compound	method	remark	unrelaxed work of separation [J m-2]
amorphous SiO$_{2}$ covered by SiAl	ML-DFT-r2SCAN	a learned potential made the glass	1.06
amorphous ZrO$_{2}$ covered by crystalline Hf$_{3}$ScN$_{4}$	ML-DFT-r2SCAN	a learned potential made the glass	2.92
amorphous HfSiO$_{4}$ covered by crystalline Zr$_{3}$TiN$_{4}$, interfacial oxygen 7 nm⁻²	ML-DFT-r2SCAN	a learned potential made the glass	3.32
amorphous HfSiO$_{4}$ covered by crystalline LaTiN$_{2}$, interfacial oxygen 7 nm⁻²	ML-DFT-r2SCAN	a learned potential made the glass	2.82
Au3Rh on amorphous Al2O3 with 7 O/nm² between them	ML-DFT-r2SCAN	a learned potential made the glass	2.02
largely disordered LuCo on amorphous Al2O3	ML-DFT-r2SCAN	a learned potential made the glass	4.10
amorphous HfO$_{2}$ covered by Ru$_{3}$Co	ML-DFT-r2SCAN	a learned potential made the glass	2.02
amorphous Al$_{2}$O$_{3}$ covered by crystalline W$_{3}$Ru, interfacial oxygen 2 nm⁻²	ML-DFT-r2SCAN	a learned potential made the glass	2.26